Table 1. Selected properties of CaBe2Sb2. ML-estimated thermal conductivity: 5.8 W m⁻¹ K⁻¹

fwiw the ML-estimated total thermal conductivity of As2BaSn is 1.9 W/(m K)

Lab notebook, p. 12: Li0.3Mn0.7Pd2Ge, ML-estimated coefficient of thermal conductivity = 6.3 W/(m K)

CoSbTe is described by an ML-estimated thermal conductivity λ of 4.7 W/mK.